We used a machine-learned model to estimate what the named method would give for every value below; these are not calculations or measurements. Some random noise has been added.

In ML-estimated HSE06, the binding energy (separated minus paired, all defects neutral) associated with the first-neighbour pair formed by a single H atom replacing As and a single Si atom replacing In in In0.5Ga0.5As, with In and Ga in alternate (001) planes (the real alloy is mostly random) is 0.3 eV.
Question: For In at a site normally held by Si in the interfacial region of LaGe/SiGe(110) (remark: an idealized interface), what is the energy of segregation (dopant at the optimal interface site minus dopant in the semiconductor) in ML-estimated r2SCAN? Answer: about -1.2 eV.
Applied to Au(001) on TaN-ended Ta2N(10-11) (ε-Fe2N structure) with 2.1 Ti atoms per square nanometre trapped beneath the film (remark: this method has passed no lab check, and failed one on pairs that react), ML-estimated r2SCAN+rVV10 gives the interfacial work of separation as 2.94 J/m2.
For reference, the ML-estimated r2SCAN+rVV10 work of separation (relaxed separated slabs minus the joined interface, per unit area, with the impurity on its preferred side) for a film of Pt(111) on andalusite-type Al2SiO5(001) with an amount of F equivalent to 0.82 ML at the interface (remark: this method failed a lab check: a work of adhesion's change between two substrates) is 1.4 J/m2.
The ML-estimated HSE06 value of the defect binding energy (pair and separate parts all uncharged, positive means bound) for a single Pd atom replacing Si with substitutional Ni on the Ge site as its nearest neighbour in SiGe (F-43m) is 0.7 eV.
If you need the segregation energy per dopant atom for PdSi on Ge(111) with N occupying one Ge site at the interface (remark: an idealized interface), ML-estimated r2SCAN gives -2.0 eV.
What does ML-estimated HSE06 give for the pair binding strength (energy by which the neutral pair lies below its separate neutral constituents) of a pair of adjacent defects in HfSiO4 comprising Se substituting for O and the F interstitial? about 1.11 eV.
